Machine-learning estimates, not calculations

La(111) on Na2O(110) (antifluorite structure); estimated r2SCAN+rVV10 (remark: this method failed a lab check: a work of adhesion's change between two substrates); work of separation 1.5 J/m²